# Predictions of a model fitted to DFT

| Crystal | Space group | System | Functional | Surface energy [J/m²] |
|---|---|---|---|---|
| ZnAu3AgPd5 | C2/m | (021) slab | ML-DFT-r2SCAN | 1.32 |